Machine-learning estimates, not calculations

- Ho(0001) (P6_3/mmc) on SrZn2P2(0001) (P-3m1): surrogate r2SCAN+rVV10 (remark: this method failed a lab check: work of separation) work of interfacial separation 2.27 J/m2
- I4/mcm CsN3(110) on R-3m TlBiTe2(0001): surrogate r2SCAN+rVV10 work of interfacial separation 0.19 J/m2
- Mo2B(211) (I4/mcm) on CdS(100) (F-43m): surrogate r2SCAN+rVV10 (remark: this method failed a lab check: work of separation) work of interfacial separation 2.46 J/m2
- Pd4S(001) (P-42_1c) on ThNi2(10-11) (P6/mmm): surrogate r2SCAN+rVV10 work of interfacial separation 3.9 J/m2
- CuAu(101)–CoO-terminated PtCoO2(01−11) (delafossite type) interface: surrogate r2SCAN+rVV10 (remark: this method has passed no lab check, and failed one on pairs that react) work of separation (WoS) 1.99 J/m2
- CsCl(110) (Pm-3m) on SiGe(110) (F-43m): surrogate r2SCAN+rVV10 work of interfacial separation 0.31 J/m2
- P63/mmc PdTe(10-10) on P42/mnm TaO2(110): surrogate r2SCAN+rVV10 work of interfacial separation 0.9 J/m2
- Cmcm TiSi2(010) on I4/m Ti5Te4(110): surrogate r2SCAN+rVV10 work of interfacial separation 1.76 J/m2